A fitted model's guesses for known or invented materials (not calculations).

ML-r2SCAN gives a Zn₃Cr/a-ZrO₂ stack (remark: a learned potential made the glass; this method failed a lab check) an effective work function (EWF) of 3.88 eV.

ML-r²SCAN+rVV10 predicts that AgMg(110) on a TaN(001) (rock salt type) substrate (remark: this method failed a lab check) has an interface separation energy of 1.75 J m⁻².

ML-r²SCAN+rVV10 with HSE06 band edges gives Pca21 HfO2(100) on Fm-3m PbSe(100) a hole barrier from HfO₂ into PbSe of -3.59 eV.

an ML model of a dielectric-dependent hybrid with spin–orbit coupling gives the SrHf₀.₇₅Ge₀.₂₅O₃/PbSnO₃ interface grown on SrTiO₃(001) (remark: this method failed a lab check) an electron barrier from SrHf₀.₇₅Ge₀.₂₅O₃ into PbSnO₃ of -2.55 eV.

ML-HSE06 gives the (20-1) surface of MnAl2Cl8 [C2/c] (from the bulk band edges) a valence band maximum below the vacuum level of 8.51 eV.

ML-r²SCAN with HSE06 band edges predicts that Hf₂Ga₃/GaN(0001) (remark: this method failed a lab check) has a Schottky barrier Φn of 0.32 eV.

ML-r²SCAN+rVV10 with HSE06 band edges predicts that a cubic Na₂Se(111)/rhombohedral SbI₃(011̄2) stack has a hole barrier from Na₂Se into SbI₃ of 0.82 eV.

ML-r²SCAN+rVV10 gives As₅BSi₃ [P4₂/m] a predicted band gap of 0.77 eV.

ML-r²SCAN+U predicts that Co₅Fe₄Mg₇O₁₆ [P4mm] has a predicted band gap of 1.23 eV.

ML-HSE06 with spin–orbit coupling predicts that the Zn₀.₆₈₇₅Cd₀.₃₁₂₅Se/Zn₀.₈₇₅Mg₀.₁₂₅S₀.₃₁₂₅Se₀.₆₈₇₅ interface grown on Zn₀.₅₆₂₅Cd₀.₄₃₇₅Se₀.₇₅Te₀.₂₅(001) (remark: this method failed a lab check) has an electron barrier from Zn₀.₆₈₇₅Cd₀.₃₁₂₅Se into Zn₀.₈₇₅Mg₀.₁₂₅S₀.₃₁₂₅Se₀.₆₈₇₅ of 0.31 eV.

ML-HSE06 with spin–orbit coupling gives the In₀.₅₆₂₅Al₀.₄₃₇₅P/In₀.₄₃₇₅Al₀.₃₁₂₅Ga₀.₂₅P interface grown on GaAs(001) (remark: this method failed a lab check) an electron barrier from In₀.₅₆₂₅Al₀.₄₃₇₅P into In₀.₄₃₇₅Al₀.₃₁₂₅Ga₀.₂₅P of 0.01 eV.

ML-r²SCAN+rVV10 gives face-centered cubic Ag(100) covered by tetragonal Hg₂GeSe₄(001) (remark: this method failed a lab check) a work of separation per unit area of 1.09 J m⁻².